Machine-learning estimates, not calculations

## HfO2 [Pca21], F on O's site next to I on O's site
estimated HSE06 results
binding energy (positive if they attract) (between neutral defects): 1.32 eV